Estimates for ideal, clean interfaces

Im-3m Ta(110) on Fd-3m LaNi2(111) by estimated r2SCAN+rVV10 -> W_sep 2.88 J m⁻²
Ga4GeO8(001) [C2/m] deposited on ZnO(0001)B [P63mc] by estimated r2SCAN+rVV10 -> W_sep 1.71 J m⁻²
TiSi(001) [Pnma] deposited on Ag(100) [Fm-3m] by estimated r2SCAN+rVV10 -> W_sep 2.02 J m⁻²
Ta2Ni(211) [I4/mcm] deposited on Ag(110) [Fm-3m] by estimated r2SCAN+rVV10 -> W_sep 2.93 J m⁻²
Mn2Au(110) [I4/mmm] deposited on TlAgTe(001) [Pnma] by estimated r2SCAN+rVV10 (remark: this method failed a lab check: work of separation) -> W_sep 1.36 J m⁻²
Hf(10-11) [P63/mmc] deposited on GaN(0001)A [P63mc] by estimated r2SCAN+rVV10 (remark: this method failed a lab check: work of separation) -> W_sep 4.51 J m⁻²
Mo(110) on Ti-terminated Ti2AlC(0001) by estimated r2SCAN+rVV10 (remark: this method has passed no lab check, and failed one on pairs that react) -> W_sep 5.36 J m⁻²
P63/mmc Er(0001) on P-3m1 BaMg2Sb2(0001) by estimated r2SCAN+rVV10 (remark: this method failed a lab check: work of separation) -> W_sep 1.53 J m⁻²
PbTe(110) [Fm-3m] deposited on RuSi(110) [P213] by estimated r2SCAN+rVV10 -> W_sep 1.53 J m⁻²
Ti(0001) [P63/mmc] deposited on NbSb2(20-1) [C2/m] by estimated r2SCAN+rVV10 -> W_sep 3.11 J m⁻²
YSi(001) [Cmcm] deposited on Hf(0001) [P63/mmc] by estimated r2SCAN+rVV10 -> W_sep 2.81 J m⁻²
F-43m ZnSe(100) on P-3m1 SrMg2Sb2(0001) by estimated r2SCAN+rVV10 -> W_sep 0.83 J m⁻²
Cm AlGa3N4(010) [wurtzite (11-20)] on P2/c GdTaO4(001) by estimated r2SCAN+rVV10 -> W_sep 2.51 J m⁻²
AuSn4(110) [Ccce] deposited on Y6WO12(01-12) [R-3] by estimated r2SCAN+rVV10 (remark: this method failed a lab check: work of separation) -> W_sep 1.01 J m⁻²
CrB(111) [Cmcm] deposited on LiI(100) [Fm-3m] by estimated r2SCAN+rVV10 (remark: this method failed a lab check: work of separation) -> W_sep 0.53 J m⁻²
Ce(111) on Li3PO4(110) (lithiophosphate structure) by estimated r2SCAN+rVV10 (remark: this method failed a lab check: a work of adhesion's change between two substrates) -> W_sep 0.91 J m⁻²
TiN(100) [Fm-3m] deposited on Ac(100) [Fm-3m] by estimated r2SCAN+rVV10 -> W_sep 1.45 J m⁻²
TiSe2(0001) [P-3m1] deposited on TaSb2(001) [C2/m] by estimated r2SCAN+rVV10 -> W_sep 1.62 J m⁻²
Cd(0001) on IrO2(101) by estimated r2SCAN+rVV10 (remark: this method has passed no lab check, and failed one on pairs that react) -> W_sep 1.7 J m⁻²
Ti2N(111) [P42/mnm] deposited on InGaO3(10-12) [P63/mmc] by estimated r2SCAN+rVV10 (remark: this method failed a lab check: work of separation) -> W_sep 4.09 J m⁻²
Cu(111) [Fm-3m] deposited on TiPtSn(110) [F-43m] by estimated r2SCAN+rVV10 (remark: this method failed a lab check: work of separation) -> W_sep 3 J m⁻²
TaSb2(10-1) [C2/m] deposited on Nb5Te4(110) [I4/m] by estimated r2SCAN+rVV10 -> W_sep 0.73 J m⁻²
SiC(110) [F-43m] deposited on Cu2SiS3(010) [Cc] by estimated r2SCAN+rVV10 -> W_sep 2.1 J m⁻²
Pm-3m BaNbO3(110) on C2/c ZrMo2O8(001) by estimated r2SCAN+rVV10 (remark: this method failed a lab check: work of separation) -> W_sep 1.99 J m⁻²
Hf2Si(211) [I4/mcm] deposited on NaInSe2(10-14) [R-3m] by estimated r2SCAN+rVV10 (remark: this method failed a lab check: work of separation) -> W_sep 1.7 J m⁻²
Nb3Si(100) [P42/n] deposited on BaPd(111) [Cmcm] by estimated r2SCAN+rVV10 -> W_sep 2.06 J m⁻²
Ag3Sn(001) [Pmmn] deposited on Pd2B(010) [Pnnm] by estimated r2SCAN+rVV10 -> W_sep 2.57 J m⁻²
NiAl(111) [Pm-3m] deposited on InSiTe3(0001) [P-31m] by estimated r2SCAN+rVV10 (remark: this method failed a lab check: work of separation) -> W_sep 1.57 J m⁻²
P42/mnm RuO2(101) on P63/mmc PtSb(10-10) by estimated r2SCAN+rVV10 -> W_sep 0.85 J m⁻²
LaSb(100) [Fm-3m] deposited on Ti2GaC(10-10) [P63/mmc] by estimated r2SCAN+rVV10 -> W_sep 1.36 J m⁻²
KO(010) [Cmce] deposited on Ca3PN(100) [Pm-3m] by estimated r2SCAN+rVV10 -> W_sep 0.83 J m⁻²
Os(0001) on polar orthorhombic hafnia-structured HfO2(110) by estimated r2SCAN+rVV10 (remark: this method failed a lab check: a work of adhesion's change between two substrates) -> W_sep 1.93 J m⁻²